# A fitted model's guesses for materials that may not exist (not first-principles results)

| Compound | Functional | Remark | Tensile modulus [GPa] |
|---|---|---|---|
| amorphous Mg43Al30B20Si7 oxide | ML-r2SCAN+rVV10 | a learned potential made the glass | 109 |
| a-Zr0.38Ti0.3Hf0.2La0.12O1.94 | ML-r2SCAN+rVV10 | a learned potential made the glass | 126 |
| amorphous Se59Pb34Ti7 oxide | ML-r2SCAN+rVV10 | a learned potential made the glass | 34.2 |
| a-Zn0.93Pb0.07O | ML-r2SCAN+rVV10 | a learned potential made the glass | 78 |
| a-Al0.54P0.27Ge0.15Nb0.04O1.885 | ML-r2SCAN+rVV10 | a learned potential made the glass | 88 |
| amorphous Ge39As35Se26 | ML-r2SCAN+rVV10 | a learned potential made the glass | 37.7 |
| a-Ta0.62Hf0.24Zr0.14O2.31 | ML-r2SCAN+rVV10 | a learned potential made the glass | 108 |
| a-Zn0.73Hf0.27O1.27 | ML-r2SCAN+rVV10 | a learned potential made the glass | 103 |
| a-In0.49Sn0.45Sc0.06O1.725 | ML-r2SCAN+rVV10 | a learned potential made the glass | 119 |
| a-In0.39Zr0.25Al0.23Sn0.13O1.69 | ML-r2SCAN+rVV10 | a learned potential made the glass | 124 |
| a-Ta0.5Ge0.39Hf0.11O2.25 | ML-r2SCAN+rVV10 | a learned potential made the glass | 79 |
| a-Si0.76Ca0.19B0.05OxNy (N/(N+O) = 0.23) | ML-r2SCAN+rVV10 | a learned potential made the glass | 89 |
| a-Ag23Se47Si30 | ML-r2SCAN+rVV10 | a learned potential made the glass | 35.1 |
| a-As15Ge6Te79 | ML-r2SCAN+rVV10 | a learned potential made the glass | 19.0 |
| a-Ga0.54Ge0.24W0.22O1.95 | ML-r2SCAN+rVV10 | a learned potential made the glass | 59 |
| amorphous As7Se49S44 | ML-r2SCAN+rVV10 | a learned potential made the glass | 10.7 |
| a-Ge65P21Sb14 | ML-r2SCAN+rVV10 | a learned potential made the glass | 62 |
| a-Se9Te53Ti38 | ML-r2SCAN+rVV10 | a learned potential made the glass | 38.7 |
| a-Ge0.42Sn0.38Zn0.2O1.8 | ML-r2SCAN+rVV10 | a learned potential made the glass | 93 |
| a-Si0.88Zr0.12OxNy (N/(N+O) = 0.62) | ML-r2SCAN+rVV10 | a learned potential made the glass | 176 |
| a-Zr0.36Al0.27Si0.19Hf0.18OxNy (N/(N+O) = 0.28) | ML-r2SCAN+rVV10 | a learned potential made the glass | 146 |
| a-Si0.83Al0.17OxNy (N/(N+O) = 0.56) | ML-r2SCAN+rVV10 | a learned potential made the glass | 182 |
| amorphous Sb37Ca11S52 | ML-r2SCAN+rVV10 | a learned potential made the glass | 25.0 |
| a-Al0.67P0.22Ge0.11O1.775 | ML-r2SCAN+rVV10 | a learned potential made the glass | 109 |
| a-Nb0.77Hf0.23OxNy (N/(N+O) = 0.31) | ML-r2SCAN+rVV10 | a learned potential made the glass | 125 |
| amorphous Al70Y30 oxynitride with 86% N | ML-r2SCAN+rVV10 | a learned potential made the glass | 172 |
| a-Si0.75Sr0.16B0.09OxNy (N/(N+O) = 0.2) | ML-r2SCAN+rVV10 | a learned potential made the glass | 78 |
| amorphous B21Ni60W19 alloy | ML-r2SCAN | a learned potential made the glass; the modulus is about 15% above a fully relaxed glass's | 172 |
| amorphous Co89Zr3B3Fe5 | ML-r2SCAN | a learned potential made the glass; the modulus is about 15% above a fully relaxed glass's | 155 |
| a-As19Sb18Se63 | ML-r2SCAN+rVV10 | a learned potential made the glass | 16.8 |
| a-Ge23Sb25Sn9Te43 | ML-r2SCAN+rVV10 | a learned potential made the glass | 28.2 |
| a-Zr0.53Sr0.28Ba0.13Ca0.06O1.53 | ML-r2SCAN+rVV10 | a learned potential made the glass | 82 |